Estimated by a model fitted to DFT

crystal & method & work of separation (WoS) [J m-2] \\
\hline
cubic La$_2$O$_3$(110) on top of tetragonal AlInP$_2$(100) [zincblende (110)] & ML-estimated r2SCAN+rVV10 & 1.99 \\
L12 ThRh$_3$(100) on top of cubic HfRu(100) & ML-estimated r2SCAN+rVV10 & 6.03 \\